crystal  symmetry  method  result
PbMg₃₉O₄₀  C2/m, monoclinic  ML-DFT-r2SCAN  12 component of the elastic stiffness tensor in Voigt notation 89 GPa
LiS2  Pnnm  ML-DFT-HSE06  predicted direct gap E_g^dir 2.2 eV